Machine-learning estimates, not calculations

{"formula": "α-quartz O₂Si", "sg": "P3₂21", "case": "complex of Ca on the Si site and B on the Si site", "xc": "ML-predicted HSE06", "remark": "shallow levels aren't counted", "trap depth Ec − Et (+/2+) [eV]": 7.65}
{"formula": "beta-Si3N4", "sg": "P63/m", "case": "C on Si's site next to Zr on Si's site", "xc": "ML-HSE06", "pair binding energy for neutral defects (energy cost of separating the pair) [eV]": 0.73}
{"formula": "Ga₂O₃", "sg": "C2/m", "case": "interstitial Cr diffusion, β-phase, charge state +2", "xc": "surrogate r²SCAN", "migration barrier [eV]": 0.69}
{"formula": "HfZrO4", "sg": "Pc", "case": "Al on Zr's site next to Li on Zr's site, an ordered alloy", "xc": "estimated HSE06", "pair binding energy for Fermi level at the host's own trapped hole's level (energy cost of separating the pair) [eV]": 0.99}
{"formula": "romarchite (OSn)", "case": "complex of Ga on the Sn site and As on the Sn site", "xc": "ML-predicted HSE06", "pair binding energy for As_{Sn}⁺ + Ga_{Sn}⁰ -> (As_{Sn}-Ga_{Sn})⁺ (energy cost of separating the pair) [eV]": 0.15}
{"formula": "4H-CSi", "sg": "P6₃mc", "case": "complex of S on the C site and N on the Si site", "xc": "ML-predicted HSE06", "pair binding energy for N_{Si}⁰ + S_{C}²⁺ -> (N_{Si}-S_{C})²⁺ (energy cost of separating the pair) [eV]": 1.25}
{"formula": "Ge", "sg": "Fd3̄m", "case": "interstitial Ni diffusion, diamond-cubic, charge state +2", "xc": "estimated r²SCAN", "migration barrier [eV]": 0.46}
{"formula": "rutile O₂Ti", "sg": "P4₂/mnm", "case": "complex of a vanadium interstitial and Ta on the Ti site", "xc": "surrogate HSE06", "pair binding energy for Fermi level at the host's own trapped hole's level (energy cost of separating the pair) [eV]": 0.02}
{"formula": "molybdenite (MoS₂)", "sg": "P6₃/mmc", "case": "complex of a K interstitial and N on the S site", "xc": "estimated HSE06", "pair binding energy for N_{S}⁻ + Kᵢ⁺ -> (N_{S}-Kᵢ)⁰ (energy cost of separating the pair) [eV]": 0.71}
{"formula": "GaP", "sg": "F4̄3m", "case": "interstitial Ta diffusion, zinc-blende, charge state +1", "xc": "ML-r²SCAN", "migration barrier [eV]": 1.64}
{"formula": "θ-Al2O3", "sg": "C2/m", "case": "In on Al's site next to Si on Al's site", "xc": "estimated HSE06", "pair binding energy for In_{Al}⁰ + Si_{Al}⁺ -> (In_{Al}-Si_{Al})⁺ (energy cost of separating the pair) [eV]": 0.08}
{"formula": "bixbyite In₂O₃", "case": "complex of a Be interstitial and Ti on the In site", "xc": "ML-estimated HSE06", "pair binding energy for Ti_{In}⁺ + Beᵢ²⁺ -> (Ti_{In}-Beᵢ)³⁺ (energy cost of separating the pair) [eV]": -0.51}
{"formula": "cubic AsGa", "case": "complex of P on the Ga site and In on the Ga site", "xc": "surrogate HSE06", "pair binding energy for EF = Ev + Eg/2 (energy cost of separating the pair) [eV]": 0.05}
{"formula": "monoclinic HfO₂", "sg": "P2₁/c", "case": "complex of Nb on the Hf site and B on the Hf site", "xc": "estimated HSE06", "remark": "shallow levels aren't counted", "trap level Et − Ev (+/2+) [eV]": 0.47}
{"formula": "hexagonal La₂O₃", "sg": "P3̄m1", "case": "complex of a H interstitial and Zn on the La site", "xc": "ML-HSE06", "remark": "shallow levels aren't counted", "trap level Et − Ev (0/+) [eV]": 0.75}
{"formula": "h-BN", "sg": "P6₃/mmc", "case": "complex of a F interstitial and a B monovacancy", "xc": "ML-predicted HSE06", "remark": "shallow levels aren't counted", "trap level Et − Ev (−/0) [eV]": 2.36}
{"formula": "tetragonal O₃SrTi", "sg": "I4/mcm", "case": "complex of Ge on the Sr site and F on the O site", "xc": "ML-HSE06", "pair binding energy for F_{O}⁺ + Ge_{Sr}²⁻ -> (F_{O}-Ge_{Sr})⁻ (energy cost of separating the pair) [eV]": 0.17}
{"formula": "O₄SiZr", "sg": "I4₁/amd", "case": "interstitial Pt diffusion, zircon-type, charge state 0", "xc": "estimated r²SCAN", "migration barrier [eV]": 0.58}
{"formula": "diamond cubic Si", "case": "complex of a N interstitial and a substitutional Al impurity", "xc": "estimated HSE06", "pair binding energy for Al_{Si}⁻ + Nᵢ⁺ -> (Al_{Si}-Nᵢ)⁰ (energy cost of separating the pair) [eV]": 1.15}
{"formula": "CTa", "sg": "Fm3̄m", "case": "Ta-vacancy-assisted migration of Ta-site O, rock-salt", "xc": "surrogate r²SCAN", "migration barrier [eV]": 5.37}
{"formula": "α-BeO", "case": "complex of Zn on the Be site and B on the Be site", "xc": "surrogate HSE06", "pair binding energy for EF = Ev + Eg/2 (energy cost of separating the pair) [eV]": 0.17}
{"formula": "rhombohedral AlLaO₃", "case": "complex of Ca on the La site and Be on the La site", "xc": "ML-estimated HSE06", "pair binding energy for neutral defects (energy cost of separating the pair) [eV]": 0.64}
{"formula": "monoclinic ZrO2", "sg": "P21/c", "case": "Sc on Zr's site next to interstitial Co", "xc": "ML-HSE06", "pair binding energy for Fermi level at the host's own trapped hole's level (energy cost of separating the pair) [eV]": 0.5}
{"formula": "cassiterite (O₂Sn)", "case": "complex of Mg on the Sn site and In on the Sn site", "xc": "estimated HSE06", "remark": "shallow levels aren't counted", "trap level Et − Ev (0/+) [eV]": 0.32}
{"formula": "α-GaN", "case": "complex of Na on the Ga site and Al on the Ga site", "xc": "ML-predicted HSE06", "pair binding energy for neutral defects (energy cost of separating the pair) [eV]": 0.09}
{"formula": "C-type O₃Y₂", "case": "complex of N on the O site and Cd on the Y site", "xc": "estimated HSE06", "remark": "shallow levels aren't counted", "trap level Et − Ev (−/+) [eV]": 2.37}
{"formula": "InP", "sg": "F4̄3m", "case": "interstitial Ti diffusion, zinc-blende, charge state +1", "xc": "surrogate r²SCAN", "migration barrier [eV]": 1.3}
{"formula": "CaF2", "sg": "Fm-3m", "case": "C on F's site next to interstitial F", "xc": "surrogate HSE06", "remark": "shallow levels aren't counted", "trap level Et − Ev (−/0) [eV]": 5.87}
{"formula": "AsB", "sg": "F4̄3m", "case": "interstitial Ru diffusion, zinc-blende, charge state +2", "xc": "surrogate HSE06", "migration barrier [eV]": 2.59}
{"formula": "wurtzite AlN", "case": "complex of Hf on the Al site and Ba on the Al site", "xc": "ML-estimated HSE06", "remark": "shallow levels aren't counted", "trap level Et − Ev (+/2+) [eV]": 0.65}
{"formula": "Sc2O3", "sg": "Ia-3", "case": "Sb migration by the interstitial mechanism, bixbyite, charge -1", "xc": "ML-HSE06", "migration barrier [eV]": 1.25}
{"formula": "SeZn", "sg": "F4̄3m", "case": "interstitial W diffusion, zinc-blende, charge state +1", "xc": "ML-predicted r²SCAN", "migration barrier [eV]": 0.98}